Estimates for ideal, clean interfaces

According to ML-predicted r2SCAN+rVV10, P63/mcm Sc5Ge3(0001) on Fm-3m Ag(111) has a work of separation of 2.1 J/m².